Estimated by a model fitted to DFT

formula & method & remark & work of separation [J/m2] \\
\hline
VRh$_{3}$ (100)/YSi (010) interface & ML-predicted r2SCAN+rVV10 & - & 3.28 \\
La$_{10}$Si$_{8}$O$_{3}$ (10-10)/YGe (111) interface & ML-predicted r2SCAN+rVV10 & - & 1.74 \\
NiS (10-11)/PbS (100) interface & ML-predicted r2SCAN+rVV10 & this method failed a lab check: work of separation & 0.52 \\
RuP$_{2}$ (010)/CuInSe$_{2}$ (101) interface & ML-predicted r2SCAN+rVV10 & - & 0.86 \\
P6/mmm NbB2(10-11) on P42/mnm V8N(100) & ML-predicted r2SCAN+rVV10 & - & 5.71 \\
Mo$_{3}$B$_{2}$ (110)/ThP (100) interface & ML-predicted r2SCAN+rVV10 & - & 2.83 \\
Ni (110)/Pt$_{3}$Te$_{4}$ (0001) interface & ML-predicted r2SCAN+rVV10 & - & 2.42 \\
Pa (110)/Cr$_{2}$AlC (10-10) interface & ML-predicted r2SCAN+rVV10 & - & 3.7 \\
Zr$_{5}$Te$_{4}$ (110)/YGe$_{3}$ (021) interface & ML-predicted r2SCAN+rVV10 & - & 1.1 \\
Zn (0001)/Sr$_{2}$NBr (10-14) interface & ML-predicted r2SCAN+rVV10 & this method failed a lab check: work of separation & 0.99 \\
ZrB$_{2}$ (0001)/Fe (111) interface & ML-predicted r2SCAN+rVV10 & - & 4.51 \\
InF$_{3}$ (10-14)/SiO$_{2}$ (100) [I-42d] interface & ML-predicted r2SCAN+rVV10 & - & 2.65 \\